Surrogate-model predictions

Ba(110) on ZnF2(110) (rutile structure) by ML-predicted r2SCAN+rVV10 (remark: this method failed a lab check: a work of adhesion's change between two substrates) -> work of separation 2.3 J/m²
rhombohedral MoB2(01-12)/tetragonal ZnF2(100) junction by ML-predicted r2SCAN+rVV10 (remark: this method failed a lab check: work of separation) -> work of separation 1.1 J/m²